Machine-learning estimates, not calculations

formula  method  ideal work of separation [J m-2]
cubic BeS(110)/cubic Xe(110)  ML-estimated r2SCAN+rVV10  0.1
body-centered cubic Ta(100)/cubic MgAu(111)  ML-estimated r2SCAN+rVV10  3.2